Values estimated by a neural network for materials that may not exist (not simulated directly)

According to ML-HSE06, H on the S site (HS) in NaH2S3 (No. 1) (remark: further charges may be stable) has a transition level above valence band (+1/0) of 1.07 eV.
According to ML-r²SCAN with HSE06 band edges, interstitial Ti (Ti_{i}) in GeTiO4 (No. 88) (remark: further charges may be stable) has a transition level above valence band (+1/0) of 3.98 eV.
According to ML-r²SCAN+rVV10 with HSE06 band edges, interstitial S in In4SeS3 (P63/mmc) (remark: further charges may be stable) has a transition level above valence band (+1/0) of 0.21 eV.
According to ML-HSE06, Mg on the Te site (MgTe) in MgTeO4 (No. 65) (remark: further charges may be stable) has a transition level above valence band (+1/0) of 0.66 eV.
At the ML-DD-RSH-CAM level, a Sn substitutional on In (SnIn) in Ag2InAlSe4 (No. 82) (remark: further charges may be stable) shows a transition level above valence band (+1/0) of 1.75 eV.
According to ML-r²SCAN with HSE06 band edges, a La substitutional on Pb (LaPb) in lead uranate (No. 57) (remark: further charges may be stable) has a transition level above valence band (+1/0) of 2.01 eV.
At the ML-DD-RSH-CAM level, Bi on the Ba site (BiBa) in Ba6Bi6Te10Se5 (No. 15) (remark: further charges may be stable) shows a transition level above valence band (+1/0) of 1.05 eV.
At the ML-HSE06 level, Zr on Y's site in Y3Cu3Sb4 (I-43d) (remark: further charges may be stable) shows a transition level above valence band (+1/0) of 0.61 eV.
According to ML-r²SCAN with HSE06 band edges, a Li substitutional on Be (LiBe) in beryllium selenide (No. 216) (remark: further charges may be stable) has a transition level above valence band (+1/0) of 0.11 eV.
At the ML-HSE06 level, V on Mg's site in CaMg2Se3 (Immm) (remark: further charges may be stable) shows a transition level above valence band (+1/0) of 0.74 eV.
According to ML-HSE06, a Zr substitutional on Sb (ZrSb) in BaGd3YSb2Te6O6 (No. 14) (remark: further charges may be stable) has a transition level above valence band (+1/0) of 0.76 eV.
At the ML-HSE06 level, a Zr substitutional on Sc (ZrSc) in scandium disilicate (No. 227) (remark: further charges may be stable) shows a transition level above valence band (+1/0) of 4.68 eV.
At the ML-HSE06 level, a Sb substitutional on Si (SbSi) in Cu2BeSiS4 (No. 121) (remark: further charges may be stable) shows a transition level above valence band (+1/0) of 0.98 eV.
According to ML-HSE06, a N substitutional on C (NC) in MgB2C2 (No. 64) (remark: further charges may be stable) has a transition level above valence band (+1/0) of 1.79 eV.
According to ML-HSE06, an As monovacancy (VAs) in BeGa4As4Se (No. 160) (remark: further charges may be stable) has a transition level above valence band (+1/0) of 0.69 eV.
At the ML-HSE06 level, Na vacancy in C12H12NaO12Sm (C2221) (remark: further charges may be stable; 4f levels left out) shows a transition level above valence band (+1/0) of 0.27 eV.
According to ML-DD-RSH-CAM, a Cl substitutional on O (ClO) in SrLaMgTaO6 (No. 7) (remark: further charges may be stable) has a transition level above valence band (+1/0) of 5.91 eV.
At the ML-r²SCAN with HSE06 band edges level, interstitial N (N_{i}) in GePO3N (No. 139) (remark: further charges may be stable) shows a transition level above valence band (+1/0) of 1.57 eV.
At the ML-HSE06 level, a Sb substitutional on O (SbO) in magnesium selenate (No. 63) (remark: further charges may be stable) shows a transition level above valence band (+1/0) of 3.48 eV.
At the ML-r²SCAN with HSE06 band edges level, an O monovacancy (VO) in monoclinic Sr2ScSbO6 (remark: further charges may be stable) shows a transition level above valence band (+1/0) of 2.72 eV.
According to ML-r²SCAN with HSE06 band edges, a Mn substitutional on Ga (MnGa) in Sr6Lu2Ga4O15 (No. 5) (remark: further charges may be stable) has a transition level above valence band (+1/0) of 2.49 eV.
According to ML-r²SCAN+rVV10 with HSE06 band edges, a Mo substitutional on In (MoIn) in Al2Cd5In3Te5As5 (No. 160) (remark: further charges may be stable) has a transition level above valence band (+1/0) of 0.33 eV.
According to ML-r²SCAN with HSE06 band edges, Al on Zn's site in CuZnGaSe3 (Cm) (remark: further charges may be stable) has a transition level above valence band (+1/0) of 1.17 eV.
At the ML-r²SCAN with HSE06 band edges level, a F substitutional on O (FO) in germania (No. 152) (remark: further charges may be stable) shows a transition level above valence band (+1/0) of 4.12 eV.